Properties predicted by machine learning for possibly hypothetical materials:

Calculations on a (2-1-11)-oriented surface of trigonal Ag3Co(CO)6 (P-31m) with ML-DFT (r2SCAN) yield a height of occupied surface states above the valence-band maximum (VBM) of 0.274 eV.